These calculated values have been blurred a little, so none is exact.

For the valence band offset (bottom layer relative to the top layer) of the Mo₀.₂₅W₀.₇₅S₂/HfS₂ vdW heterojunction (remark: this method failed a lab check: barrier for holes), approximate r2SCAN+rVV10 with HSE06 band edges yields -1.03 eV.
System: SnS2 on CdPSe3 (remark: this method failed a lab check: barrier for holes); functional: approximate r2SCAN+rVV10 with HSE06 band edges; valence band offset (bottom layer relative to the top layer): 1.34 eV.
The approximate r2SCAN+rVV10 with HSE06 band edges valence band offset (bottom layer relative to the top layer) for the InSe/MoSeTe vdW heterojunction (remark: this method failed a lab check: barrier for holes) is about 1.73 eV.
For the valence band offset (bottom layer relative to the top layer) of the HfSSe/ZrS₂ vdW heterojunction (remark: this method failed a lab check: barrier for holes), approximate r2SCAN+rVV10 with HSE06 band edges yields about -0.5 eV.
For the valence band offset (bottom layer relative to the top layer) of the antimonene/BiOBr vdW heterojunction (remark: unreliable, as it has next to no gap; this method failed a lab check: barrier for holes), approximate r2SCAN+rVV10 with HSE06 band edges yields about -3.1 eV.
Within the approximate r2SCAN+rVV10 with HSE06 band edges approximation, the valence band offset (bottom layer relative to the top layer) for the PtSeTe/MoSeTe vdW heterojunction (remark: this method failed a lab check: barrier for holes) takes the value -0.58 eV.
For the PtTeSe/GaGeTe vdW heterojunction (remark: this method failed a lab check: barrier for holes), the approximate r2SCAN+rVV10 with HSE06 band edges valence band offset (bottom layer relative to the top layer) is about 0.66 eV.
Note on the Mo₀.₂₅W₀.₇₅Se₂/PtSTe vdW heterojunction (remark: this method failed a lab check: barrier for holes): valence band offset (bottom layer relative to the top layer) with approximate r2SCAN+rVV10 with HSE06 band edges is 0.34 eV.
Within the approximate r2SCAN+rVV10 with HSE06 band edges approximation, the valence band offset (bottom layer relative to the top layer) for PtTeS on TiNBr (remark: this method failed a lab check: barrier for holes) takes the value -0.47 eV.
Checked the approximate r2SCAN+rVV10 with HSE06 band edges valence band offset (bottom layer relative to the top layer) for the Mo₀.₇₅W₀.₂₅S₂/MoTeSe vdW heterojunction (remark: this method failed a lab check: barrier for holes) and got about -0.01 eV.
